Estimated by a model fitted to DFT

According to ML-predicted r2SCAN+rVV10, Fm-3m TiN(100) on top of P-6m2 WN(10-10) has a work of separation of 2.59 J/m².